These calculated values have been blurred a little, so none is exact

beta-Si3N4 [P63/m], complex formed by a C dopant on a N site and a Hf dopant on a Si site by approximate HSE → binding energy of the complex (C_N[-] + Hf_Si[0] → (C_N–Hf_Si)[-], energy cost of separating the pair) 0.05 eV
monoclinic Ga2O3, complex formed by a Fe dopant on a Ga site and a S dopant on an O site by approximate HSE → binding energy of the complex (Fe_Ga[0] + S_O[0] → (Fe_Ga–S_O)[0], energy cost of separating the pair) -0.17 eV
monoclinic HfO2 [P21/c], complex formed by a W dopant on a Hf site and a Zr dopant on a Hf site by approximate HSE → binding energy of the complex (W_Hf[-] + Zr_Hf[0] → (W_Hf–Zr_Hf)[-], energy cost of separating the pair) 0.31 eV
2H-WSe2, complex formed by a Mo dopant on a W site and a N dopant on a Se site by approximate HSE → binding energy of the complex (Mo_W[0] + N_Se[-] → (Mo_W–N_Se)[-], energy cost of separating the pair) 0.1 eV
baddeleyite (ZrO2), complex formed by a Hf dopant on a Zr site and a vacant O site by approximate HSE → binding energy of the complex (neutral pair from neutral constituents, energy cost of separating the pair) -0.24 eV
α-quartz GeO2, complex formed by an Y dopant on a Ge site and H at an interstitial site by approximate HSE (remark: the host may rearrange around Y_Ge–H_i(+2); Y_Ge can rearrange into a lower defect; the host may rearrange around Y_Ge(+2); a lower state of Y_Ge(+2) may be missing) → binding energy of the complex (Fermi level at the host's own trapped hole's level, energy cost of separating the pair) 0.33 eV
4H-SiC [P63mc], vacancy of Si next to interstitial F by approximate HSE (remark: v_Si–F_i can rearrange into a lower defect; v_Si can rearrange into a lower defect) → binding energy of the complex (Va_Si[-] + F_i[-] → (Va_Si–F_i)[2-], energy cost of separating the pair) 2.16 eV
2H-WS2 [P63/mmc], N on S's site next to a vacancy of W by approximate HSE (remark: N_S–v_W(-3) may not be converged) → binding energy of the complex (N_S[-] + Va_W[2-] → (N_S–Va_W)[3-], energy cost of separating the pair) -0.89 eV
cubic BAs [F-43m], complex formed by an As antisite on the B site and an As antisite on the B site by approximate HSE → binding energy of the complex (As_B[0] + As_B[0] → (As_B–As_B)[0], energy cost of separating the pair) 0.8 eV
h-BN [P63/mmc], complex formed by a N antisite on the B site and a Si dopant on a B site by approximate HSE (remark: the host may rearrange around N_B–Si_B(-1); the host may rearrange around N_B(-1)) → binding energy of the complex (Fermi energy at the conduction band edge, energy cost of separating the pair) 0.82 eV
zinc-blende GaP [F-43m], complex formed by an O dopant on a P site and a Zn dopant on a Ga site by approximate HSE → binding energy of the complex (neutral pair from neutral constituents, energy cost of separating the pair) 1.7 eV
w-AlN, complex formed by a Ca dopant on an Al site and a Ga dopant on an Al site by approximate HSE → binding energy of the complex (Fermi energy at the valence band edge, energy cost of separating the pair) -0.14 eV